Neural-network predictions (not calculations):

formula  symmetry  system  functional  remark  result
amorphous Pt21Ge6S73  -  -  ML-r2SCAN+rVV10  a learned potential made the glass  modulus of elasticity in tension 21.9 GPa
amorphous In20Sn12Ge9Te59  -  -  ML-r2SCAN with HSE06's shift  a learned potential made the glass; this method failed a lab check  estimated E_g (Tauc) 0.53 eV
PbSnO3/La0.5Bi0.5Sc0.5In0.5O3 heterojunction, strained to Y0.5Bi0.5LuO3 (001)  -  -  an ML model of a dielectric-dependent hybrid+SOC  this method failed a lab check  valence band lineup (PbSnO3 measured from La0.5Bi0.5Sc0.5In0.5O3) -0.07 eV
POF  P212121  (010) slab  ML-r2SCAN+rVV10  -  ionization potential (IP) 6.81 eV